Machine-learning estimates, not calculations

We ran surrogate r2SCAN+rVV10 on In(001) [I4/mmm] with a TaB(001) [Cmcm] overlayer and found that its W_sep is 2.36 J/m^2.
When Im-3m Mo(110) on I41/amd HfSiO4(101) is calculated with surrogate r2SCAN+rVV10 (remark: this method failed a lab check: work of separation), the W_sep is 2.07 J/m^2.
When P-6m2 WC(10-11) on Fm-3m Mg2Si(111) is calculated with surrogate r2SCAN+rVV10 (remark: this method failed a lab check: work of separation), the W_sep is 2.61 J/m^2.
We ran surrogate r2SCAN+rVV10 on BaAg₅(112̄1) [P6/mmm] with a Ni₃Ge(100) [Pm3̄m] overlayer and found that its W_sep is 2.77 J/m^2.
When MoSi₂(101) [I4/mmm] with a VNi₃(001) [I4/mmm] overlayer is calculated with surrogate r2SCAN+rVV10, the W_sep is 4.48 J/m^2.
When LaPO₄(001) (monazite structure) with a Ce(111) overlayer is calculated with surrogate r2SCAN+rVV10 (remark: this method failed a lab check: a work of adhesion's change between two substrates), the W_sep is 1.25 J/m^2.
We ran surrogate r2SCAN+rVV10 on ZrIr₃(100) [Pm3̄m] with an ErSb(100) [Fm3̄m] overlayer and found that its W_sep is 3.22 J/m^2.
When ZrO₂(110) [Fm3̄m] with a TaSe₃(102̄) [P2₁/m] overlayer is calculated with surrogate r2SCAN+rVV10 (remark: this method failed a lab check: work of separation), the W_sep is 0.32 J/m^2.
When BaWO₄(101) [I4₁/a] with an YCuO₂(101̄0) [P6₃/mmc] overlayer is calculated with surrogate r2SCAN+rVV10, the W_sep is 0.6 J/m^2.
When P63/mmc Cd(0001) on I4/mmm TiH2(101) is calculated with surrogate r2SCAN+rVV10, the W_sep is 1.2 J/m^2.
We ran surrogate r2SCAN+rVV10 on Ni₃Sn₄(201̄) [C2/m] with a Ni₂B(110) [I4/mcm] overlayer and found that its W_sep is 3.33 J/m^2.
When NaCl(100) [Fm3̄m] with a RbN₃(001) [I4/mcm] overlayer is calculated with surrogate r2SCAN+rVV10, the W_sep is 0.28 J/m^2.
When Si₂N₂O(100) [Cmc2₁] with a Cs₂O(0001) [R3̄m] overlayer is calculated with surrogate r2SCAN+rVV10, the W_sep is 1.11 J/m^2.
We ran surrogate r2SCAN+rVV10 on Zr₃GeO₈(101) [I4̄2m] with a V₂AlC(0001) [P6₃/mmc] overlayer (remark: this method failed a lab check: work of separation) and found that its W_sep is 2.91 J/m^2.
When P63/mmc Ti2AlC(0001) on P63/mmc Ti(10-11) is calculated with surrogate r2SCAN+rVV10, the W_sep is 4.34 J/m^2.
We ran surrogate r2SCAN+rVV10 on Pmmn CuTe(001) on Fm-3m Co2MnGa(100) and found that its W_sep is 1.59 J/m^2.
We ran surrogate r2SCAN+rVV10 on BiVO₄(111̄) [C2/c] with an AlGaN₂(010) [Pmc2₁] [wurtzite (10-10)] overlayer and found that its W_sep is 1.07 J/m^2.
When ZnSnF₆(011̄2) [R3̄] with a Nb₅Si₃(101) [I4/mcm] overlayer is calculated with surrogate r2SCAN+rVV10 (remark: this method failed a lab check: work of separation), the W_sep is 2.26 J/m^2.
When Hf₂Si(001) [I4/mcm] with a Cu₁₅Si₄(100) [I4̄3d] overlayer is calculated with surrogate r2SCAN+rVV10, the W_sep is 4.22 J/m^2.
When PdCu₃(110) [Pm3̄m] with a ThN(111) [Fm3̄m] overlayer is calculated with surrogate r2SCAN+rVV10, the W_sep is 3.65 J/m^2.
When Fd-3m LuRh2(111) on Cmc21 Al4CO4(110) is calculated with surrogate r2SCAN+rVV10 (remark: this method failed a lab check: work of separation), the W_sep is 2.21 J/m^2.
When P42/mnm IrO2(100) on Cmcm Pd3Te2(010) is calculated with surrogate r2SCAN+rVV10, the W_sep is 1.47 J/m^2.
We ran surrogate r2SCAN+rVV10 on SrGd₂O₄(001) [Pnma] with a HfSi(210) [Pnma] overlayer (remark: this method failed a lab check: work of separation) and found that its W_sep is 1.1 J/m^2.
We ran surrogate r2SCAN+rVV10 on Zn₂SnO₄(001) [Imma] [spinel (100)] with a NbN(100) [Fm3̄m] overlayer (remark: this method failed a lab check: work of separation) and found that its W_sep is 2.47 J/m^2.
When TmAu(110) [Pm3̄m] with a Ba₂Nb₅O₉(001) [P4/mmm] overlayer is calculated with surrogate r2SCAN+rVV10, the W_sep is 1.82 J/m^2.
When Cmmm Ta5B6(010) on Fm-3m PbTe(110) is calculated with surrogate r2SCAN+rVV10 (remark: this method failed a lab check: work of separation), the W_sep is 1.35 J/m^2.
We ran surrogate r2SCAN+rVV10 on P4/nmm InBi(001) on Fm-3m SrTe(100) (remark: this method failed a lab check: work of separation) and found that its W_sep is 0.4 J/m^2.
We ran surrogate r2SCAN+rVV10 on NbN(101̄2) [P6̄m2] with a LaRh(010) [Cmcm] overlayer and found that its W_sep is 3.59 J/m^2.
When La₁₀Si₈O₃(101̄0) [P6/mmm] with a ZrW₂(111) [Fd3̄m] overlayer is calculated with surrogate r2SCAN+rVV10, the W_sep is 3.42 J/m^2.
When HoRh(111) [Pm3̄m] with a Sm(0001) [P6₃/mmc] overlayer is calculated with surrogate r2SCAN+rVV10, the W_sep is 3.16 J/m^2.
When Cmcm Pd3Te2(110) on Pnma BaH2(001) is calculated with surrogate r2SCAN+rVV10 (remark: this method failed a lab check: work of separation), the W_sep is 1.55 J/m^2.
We ran surrogate r2SCAN+rVV10 on K₂MgH₄(001) [I4/mmm] with a Bi₂O₂Se(112) [I4/mmm] overlayer and found that its W_sep is 0.45 J/m^2.